Estimated by a model fitted to DFT

Cr(110)/LiF(100) stack; ML-r2SCAN+rVV10 (remark: this method failed a lab check: work of separation); work of separation 0.39 J/m2
HoTl(110)/ZrMo2(100) stack; ML-r2SCAN+rVV10; work of separation 3.18 J/m2
WC(11-20)/Al(100) stack; ML-r2SCAN+rVV10; work of separation 3.72 J/m2
NiSi2(111)/Ta5B6(010) stack; ML-r2SCAN+rVV10; work of separation 3.36 J/m2
TiSe2(0001)/Ti2O3(11-20) stack; ML-r2SCAN+rVV10; work of separation 0.57 J/m2
BaAu2P4(011)/Ca3GeO(110) stack; ML-r2SCAN+rVV10; work of separation 1.9 J/m2
Cr3C(011)/TiAl(001) stack; ML-r2SCAN+rVV10; work of separation 5.31 J/m2
LuIr2(111)/ZrPtGe(001) stack; ML-r2SCAN+rVV10; work of separation 3.86 J/m2
V2AlC(0001)/ZrN(100) stack; ML-r2SCAN+rVV10; work of separation 2.84 J/m2
NbGa3(001)/TaSi2(10-10) stack; ML-r2SCAN+rVV10; work of separation 3.11 J/m2
PtAl(100)/polar orthorhombic ZrO2(110) stack; ML-r2SCAN+rVV10 (remark: this method failed a lab check: work of separation); work of separation 1.71 J/m2
CaZnF4(001)/CaO(100) stack; ML-r2SCAN+rVV10; work of separation 0.96 J/m2
TaO2(100)/Li(111) stack; ML-r2SCAN+rVV10; work of separation 1.37 J/m2
P-3m1 Ni2In3(0001) on P-3m1 CaZn2P2(0001); ML-r2SCAN+rVV10 (remark: this method failed a lab check: work of separation); work of separation 1.22 J/m2
P42/mnm V8N(110) on I4/mmm In(101); ML-r2SCAN+rVV10; work of separation 2.93 J/m2
P6222 NbSi2(10-10) on I4/mcm Ni2B(101); ML-r2SCAN+rVV10; work of separation 4.71 J/m2
ZrIr3(110)/MgAl2O4(100) stack; ML-r2SCAN+rVV10 (remark: this method failed a lab check: work of separation); work of separation 2.58 J/m2
LaCu2(0001)/trigonal GeO2(10-10) stack; ML-r2SCAN+rVV10 (remark: this method failed a lab check: work of separation); work of separation 3.77 J/m2
NbSe2(0001)/tetragonal YSi2(001) stack; ML-r2SCAN+rVV10; work of separation 0.64 J/m2
Fe3Al2Si4(021)/ZnF2(110) stack; ML-r2SCAN+rVV10 (remark: this method failed a lab check: work of separation); work of separation 1.17 J/m2
ScRh3(100)/ZrH2(101) stack; ML-r2SCAN+rVV10; work of separation 3.83 J/m2
BaAg5(10-10)/Fe(110) stack; ML-r2SCAN+rVV10; work of separation 2.39 J/m2
F-43m ZnTe(100) on Pnma LaAsTe(101); ML-r2SCAN+rVV10; work of separation 0.51 J/m2
P6/mmm YSi2(10-11) on Fm-3m SrO(100); ML-r2SCAN+rVV10 (remark: this method failed a lab check: work of separation); work of separation 0.73 J/m2